Estimates for ideal, clean interfaces

- R32 Ni3S2(01-12) on F-43m InP(110): estimated r2SCAN+rVV10 (remark: this method failed a lab check: work of separation) work of separation 1.42 J/m²
- LaGa₂(101̄1)/ScSi(010) interface: estimated r2SCAN+rVV10 work of separation 1.95 J/m²
- hexagonal Si₃N₄(101̄0)/RbErS₂(0001) interface: estimated r2SCAN+rVV10 work of separation 0.56 J/m²
- Nb₃B₄(001)/Pt₂Ge₃(001) interface: estimated r2SCAN+rVV10 work of separation 3.53 J/m²